Surrogate-model predictions

formula	system	functional	remark	+6/+4 thermodynamic level below the CBM [eV]
ferroelectric orthorhombic HfO2	Si_Hf-Si_O complex	estimated HSE06	shallow levels aren't counted	4.05